Surrogate-model predictions

Calculations on a film of Ru₂Si(001) on Ag₃Sn(100) with ML-predicted r²SCAN+rVV10 yield a work of separation of 2.4 J/m2.
With ML-predicted r²SCAN+rVV10, we obtain for Pm-3m HfIr3(110) on Fm-3m ThGe(100) a work of separation of 4.2 J/m2.
With ML-predicted r²SCAN+rVV10, we obtain for P42/mnm MgH2(110) on F-43m ZnTe(110) a work of separation of 0.7 J/m2.
With ML-predicted r²SCAN+rVV10, we obtain for a film of HfW₂(111) on Li₃Sb(111) (remark: this method failed a lab check: work of separation) a work of separation of 2 J/m2.
With ML-predicted r²SCAN+rVV10, we obtain for Pnma LaInO3(100) on Fm-3m PbS(110) a work of separation of 1 J/m2.
Calculations on a film of MnBi(10-10) on Ta₂N(11-2-1) with ML-predicted r²SCAN+rVV10 yield a work of separation of 2.1 J/m2.
With ML-predicted r²SCAN+rVV10, we obtain for a film of Li₃Sb(110) on CuInO₂(01-12) a work of separation of 1 J/m2.
With ML-predicted r²SCAN+rVV10, we obtain for a film of Li₂O(111) on Zr₂N₂S(0001) a work of separation of 0.4 J/m2.
With ML-predicted r²SCAN+rVV10, we obtain for a film of K(110) on rhombohedral GeTe(11-20) (remark: this method failed a lab check: work of separation) a work of separation of 1 J/m2.
With ML-predicted r²SCAN+rVV10, we obtain for P21/c MoO2(010) on P-3m1 SrMg2N2(0001) (remark: this method failed a lab check: work of separation) a work of separation of 1.5 J/m2.
Calculations on a film of TaN(10-11) [P-6m2] on ZrCl₂(0001) with ML-predicted r²SCAN+rVV10 (remark: this method failed a lab check: work of separation) yield a work of separation of 0.5 J/m2.
With ML-predicted r²SCAN+rVV10, we obtain for a film of Zr₃AlN(001) on Ag₂GeS₃(010) (remark: this method failed a lab check: work of separation) a work of separation of 2.8 J/m2.
With ML-predicted r²SCAN+rVV10, we obtain for a film of K₂MgH₄(001) on CaF₂(111) a work of separation of 0.2 J/m2.
With ML-predicted r²SCAN+rVV10, we obtain for Nb(110) bonded to C-terminated WC(0001) (tungsten carbide type) (remark: this method has passed no lab check, and failed one on pairs that react) a work of separation of 7.9 J/m2.
With ML-predicted r²SCAN+rVV10, we obtain for a film of Pt(111) on ZrTe(11-20) a work of separation of 3.3 J/m2.
With ML-predicted r²SCAN+rVV10, we obtain for a film of CoSi₂(111) on hexagonal MoS₂(0001) (remark: this method failed a lab check: work of separation) a work of separation of 0.4 J/m2.
With ML-predicted r²SCAN+rVV10, we obtain for a film of ZrAl₃(001) on ZnSe₂(100) (remark: this method failed a lab check: work of separation) a work of separation of 2 J/m2.
With ML-predicted r²SCAN+rVV10, we obtain for Cmcm ScSi(001) on P42/mnm MgH2(100) (remark: this method failed a lab check: work of separation) a work of separation of 1.1 J/m2.
With ML-predicted r²SCAN+rVV10, we obtain for a film of triclinic HfZrO₄(001) [baddeleyite (001)] on rhombohedral Ga₂O₃(01-12) a work of separation of 2.6 J/m2.
With ML-predicted r²SCAN+rVV10, we obtain for a film of Bi₃Se₄(0001) on PaN(111) a work of separation of 3.2 J/m2.
Calculations on a film of Pt₂B(0001) on BaTe(100) with ML-predicted r²SCAN+rVV10 (remark: this method failed a lab check: work of separation) yield a work of separation of 1.4 J/m2.
Calculations on a film of Al(100) on LaSe(100) with ML-predicted r²SCAN+rVV10 yield a work of separation of 1.3 J/m2.
With ML-predicted r²SCAN+rVV10, we obtain for P63/mmc Ta2GaC(0001) on P63/mmc MnAs(10-10) a work of separation of 3.2 J/m2.
With ML-predicted r²SCAN+rVV10, we obtain for a film of bcc W(110) on Ti₅Te₄(100) a work of separation of 1.6 J/m2.
With ML-predicted r²SCAN+rVV10, we obtain for a film of TbTe(100) on In₄Se₃(010) (remark: this method failed a lab check: work of separation) a work of separation of 0.4 J/m2.
With ML-predicted r²SCAN+rVV10, we obtain for a film of MgTiO₃(0001) on CsS(010) a work of separation of 0.9 J/m2.
With ML-predicted r²SCAN+rVV10, we obtain for Fm-3m TbTe(100) on P4/nmm CaHCl(001) (remark: this method failed a lab check: work of separation) a work of separation of 0.3 J/m2.
With ML-predicted r²SCAN+rVV10, we obtain for a film of Sr₂NBr(10-14) on Sb₂Se₃(101) a work of separation of 0.8 J/m2.
Calculations on a film of Ag₂SiO₃(001) on Rb₂ZnCl₄(001) with ML-predicted r²SCAN+rVV10 yield a work of separation of 0.6 J/m2.
With ML-predicted r²SCAN+rVV10, we obtain for a film of Rh₂S₃(010) on Rh₂O₃(001) a work of separation of 1.7 J/m2.
Calculations on a film of V₂C(010) on SrSn(010) with ML-predicted r²SCAN+rVV10 yield a work of separation of 2 J/m2.
With ML-predicted r²SCAN+rVV10, we obtain for a film of Pt₃Si(11-1) on ThTe(110) a work of separation of 2.9 J/m2.